MnSe (Fm-3m), Mn migration by the vacancy mechanism, charge: 2, path: the easiest / ML-HSE06 on a learned potential's paths / Em: 0.81 eV
lanthanum vanadium sulfide LaVS4 (I41/amd, No. 141), diffusion of interstitial lanthanum, ion charge: 3, path: the easiest / ML-HSE06 on a learned potential's paths / Em: 0.76 eV